formula & theory & remark & Young's modulus [GPa] \\
\hline
a-Ge–Se–S (14 at.% Ge, 10 at.% Se and 76 at.% S) & ML-r²SCAN+rVV10 & a learned potential made the glass & 10.8 \\
amorphous N68H32 at 2.080 g/cm³ & ML-r²SCAN+rVV10 & a learned potential made the glass & 106 \\
a-Ni–Co–B (54 at.% Ni, 27 at.% Co and 19 at.% B) & ML-r²SCAN & a learned potential made the glass; the modulus is about 15% above a fully relaxed glass's & 143 \\
amorphous La52Nb29Ti19 oxide & ML-r²SCAN+rVV10 & a learned potential made the glass & 84 \\